Approximate values: calculated results with some random noise added.

Estimated energy barrier for three-dimensional migration for diffusion of interstitial palladium in zinc-blende ZnTe (net charge 0) (approximate DFT-HSE06): about 0.1 eV.
Next is S on O's site next to interstitial H in monoclinic HfO2 (P21/c) (remark: a level of S_O–H_i may be missing), where approximate DFT-HSE06 puts the E_bind for neutral pair from neutral constituents (positive = bound) at about 1.10 eV.
We report the approximate DFT-r2SCAN interfacial segregation energy relative to bulk In0.5Ga0.5P for an interfacial Fe impurity occupying the Al, Ga or In site in the In0.5Al0.5P-on-In0.5Ga0.5P(001) heterostructure (1.55×10¹⁴ atoms/cm²) as about 0.02 eV.
Approximate r²SCAN (VASP, relaxed) | the arsenic impurity occupying silicon site 1 in plane 4, surrounded by 4 Si, at an amorphous Zr0.50Si0.50 contact on silicon (sample 1) | E_seg relative to the bulk | -0.45 eV
If approximate DFT-r2SCAN is used for diffusion of interstitial molybdenum in 4H-SiC (singly positive, unpaired electrons: 1), the resulting (0 0 1) in-plane migration barrier is about 3.3 eV.
The entry for diffusion of interstitial boron in bulk 2H-WSe2 (singly negative) records the approximate DFT-r2SCAN (0 0 1) in-plane migration barrier as about 1.7 eV.
For the vacancy–solute binding energy (positive values indicate attraction) for migration of the Ti_{Ag}–V_{Ag} pair in fcc Ag, the approximate DFT-r2SCAN value is -0.02 eV.
Here the change in electron Schottky barrier height for Ga for Si in plane 2 (site 1, with 4 Si as neighbours) at a contact of amorphous Ti0.50Si0.50 on Si, sample 23 is given by approximate r²SCAN (VASP, relaxed, force limit: 0.01) as 0.26 eV.
Using approximate DFT-HSE06, we find that the E_bind for neutral pair from neutral constituents (positive = bound) for Ga on Al's site next to O on N's site in wurtzite AlN (P63mc) is about 0.6 eV.
For reference, the approximate DFT-HSE06 energy of partitioning from InP into In0.5Ga0.5As for N substituting for As or P at the In0.5Ga0.5As/InP(001) interface (1.43×10¹⁴ atoms/cm²) is 0.2 eV.
The predicted E_bind for Ca_{Zr}⁰ + Mg_{Zr}⁰ → (Ca_{Zr}-Mg_{Zr})⁰ (positive = bound) for the (Ca_{Zr}–Mg_{Zr}) defect complex in m-ZrO2 (remark: the host may rearrange around Ca_Zr–Mg_Zr(0); the host may rearrange around Ca_Zr(0)), using approximate DFT-r2SCAN, is about 1.00 eV.
Evaluating the energy barrier for three-dimensional migration for C migration by the interstitial mechanism in InP (F-43m, zinc-blende, charge +2) with approximate DFT-r2SCAN gives about 1.30 eV.
Method: approximate DFT-r2SCAN; property: metastable (0/-1) thermodynamic transition level above the valence band edge; structure: Si on In's site next to interstitial O in bixbyite In2O3 (Ia-3); value: about 1.6 eV.
Checked the approximate DFT-HSE06 E_bind for neutral pair from neutral constituents (positive = bound) for B on Ga's site next to Si on Ga's site in wurtzite GaN (P63mc) and got -0.7 eV.
Evaluating the (0/-1) thermodynamic transition level below the conduction band edge for Hf on Y's site next to N on O's site in cubic Y2O3 (Ia-3) with approximate DFT-HSE06 gives about -0.02 eV.
Our approximate HSE06 with spin–orbit coupling estimate of the electron barrier from the first layer into the second layer for the interface of ZnS with Zn0.5625Mg0.4375S (substrate: ZnS(001)) is about 0.09 eV.
The approximate r²SCAN with HSE06 band edges number for the E_c − E_F at the interface of the Ni3Si/Si(100) interface, with segregated Ga (remark: this method failed its lab check) is 0.55 eV.
